Machine-learning estimates, not calculations

| compound | functional | remark | work of separation [J/m²] |
|---|---|---|---|
| P63/mmc Sm(0001) on R-3m Ba3V2O8(0001) | ML-predicted r2SCAN+rVV10 | this method failed a lab check: work of separation | 0.9 |
| TaN(10-10) (P-62m) grown on cubic MgAu(110) | ML-predicted r2SCAN+rVV10 | - | 2.7 |
| orthorhombic CaAg(001) grown on trigonal Sc2C(0001) | ML-predicted r2SCAN+rVV10 | - | 1.7 |
| monoclinic Pd5B2(100) grown on CsCl-type PrMg(110) | ML-predicted r2SCAN+rVV10 | - | 3.1 |
| Al(001) on LiYF4(112) | ML-predicted r2SCAN+rVV10 | this method failed a lab check: a work of adhesion's change between two substrates | 0.3 |
| orthorhombic V3B4(001) grown on hexagonal Ti(10-11) | ML-predicted r2SCAN+rVV10 | - | 5.3 |
| orthorhombic ZrPtGe(100) grown on fluorite-type PtIn2(111) | ML-predicted r2SCAN+rVV10 | - | 2.6 |
| tetragonal TiAl3(001) grown on TiSi2(111) (Fddd) | ML-predicted r2SCAN+rVV10 | - | 3 |
| B2 PrCd(110) grown on cubic ZrIr3(111) | ML-predicted r2SCAN+rVV10 | - | 3.4 |
| CrB-type TaB(010) grown on cubic Yb(111) | ML-predicted r2SCAN+rVV10 | - | 3 |
| 3C-Ag(100) grown on double perovskite Ca3WO6(001) | ML-predicted r2SCAN+rVV10 | this method failed a lab check: work of separation | 0.9 |
| orthorhombic Sc2S3(001) grown on rhombohedral RbNdO2(0001) | ML-predicted r2SCAN+rVV10 | - | 0.4 |